Estimated by a model fitted to DFT

| Formula | Space group | System | Theory | Remark | Result |
|---|---|---|---|---|---|
| beta-Si3N4 | P63/m | C_Si substitutional defect as a nearest neighbour of one Mg atom in place of a host Si atom | surrogate HSE06 | shallow levels aren't counted | energy of the 0/-1 transition above the valence band top 0.94 eV |
| monoclinic HfO2 | P21/c | first-neighbour pair formed by the In_Hf substitutional defect and the Y-on-Hf substitution | ML-predicted HSE06 | - | energy gain upon In_Hf(+1) + Y_Hf(0) → In_Hf–Y_Hf(+1) 0.99 eV |
| In0.5Ga0.5As, with In and Ga in alternate (001) planes (the real alloy is mostly random) | - | Zr at a site normally held by In adjacent to Sn on the In sublattice | ML-predicted HSE06 | - | equilibrium binding energy at the conduction band's bottom -0.27 eV |
| 4H-SiC | P6<sub>3</sub>mc | interstitial Mn atom next to a vanadium dopant on a Si site | surrogate DFT-HSE06 | - | association energy for E<sub>F</sub> = E<sub>v</sub> + E<sub>g</sub>/2 (isolated defects minus complex) 1.36 eV |
| zircon, ZrSiO4 | - | interstitial Sb in charge state -1 | ML-estimated HSE06 | - | migration energy 0.51 eV |
| diamond cubic Si | - | interstitial Fe next to interstitial Ni | estimated HSE06 | - | binding energy evaluated at the valence band's top 0.18 eV |
| wurtzite AlN | - | complex of Ca substituting for Al and In substituting for Al | ML-estimated HSE06 | shallow levels aren't counted | position of the +1/0 level above the VBM 0.49 eV |
| α-Al2O3 | - | tin substituting for aluminum paired with tellurium in place of one oxygen atom | estimated HSE06 | - | binding energy (positive if they attract) (Fermi level at the valence band's top) -1.4 eV |